compound & symmetry & method & distance to the next valence band [eV] \\
\hline
hexagonal CrKO₄ & P6₃22 & ML-r2SCAN & 0.002 \\